Surrogate-model predictions

We ran ML-predicted DFT (r2SCAN) on W_i migration in monoclinic ZrO2 (P21/c, monoclinic) (q=+1) and found that its migration barrier is 2.85 eV. We ran ML-DFT (r2SCAN) on V_Si-mediated Ru_Si diffusion in C54 TiSi2 (Fddd, orthorhombic) and found that its migration barrier is 1.48 eV. We ran ML-predicted DFT (r2SCAN) on Te migration by the vacancy mechanism in HfO2 (Pca21) (polar orthorhombic, on O's site, paired with a vacancy of O, charge 0) and found that its migration barrier is 3.11 eV. When Mn_i migration in zincblende ZnSe (F-43m, cubic) (q=+2) is calculated with ML-DFT (r2SCAN), the migration barrier is 0.58 eV. We ran ML-predicted DFT (r2SCAN) on I migration by the vacancy mechanism in SiC (P63mc) (4H, on Si's site, paired with a vacancy of Si, charge -1) and found that its migration barrier is 4.72 eV. We ran ML-DFT (r2SCAN) on W_i migration in zincblende CdTe (F-43m, cubic) (q=+3) and found that its migration barrier is 1.18 eV. When V_Ge-mediated Lu_Ge diffusion in diamond-cubic Ge (Fd-3m, cubic) (q=-2) is calculated with ML-estimated hybrid DFT (HSE06), the migration barrier is 1.99 eV. When Pd_i migration in orthorhombic YF3 (Pnma, orthorhombic) (q=+2) is calculated with surrogate hybrid DFT (HSE06), the migration barrier is 1.87 eV. When H_i migration in fluorite-type NiSi2 (Fm-3m, cubic) is calculated with ML-predicted DFT (r2SCAN), the migration barrier is 0.36 eV. When Nb_i migration in rhombohedral LaAlO3 (R-3c, rhombohedral) (q=+1) is calculated with ML-estimated DFT (r2SCAN), the migration barrier is 1.47 eV. When O migration by the vacancy mechanism in ZnTe (F-43m) (zinc-blende, on Te's site, paired with a vacancy of Te, charge -2) is calculated with ML-estimated hybrid DFT (HSE06), the migration barrier is 2.16 eV. When Cu_i migration in zincblende ZnS (F-43m, cubic) (q=+2) is calculated with estimated DFT (r2SCAN), the migration barrier is 0.49 eV.